| Compound | Functional | Remark | Formation energy [eV/atom] |
|---|---|---|---|
| amorphous Si95Fe5 oxynitride with 37% N | ML-r2SCAN+rVV10 | a learned potential made the glass | -2.12 |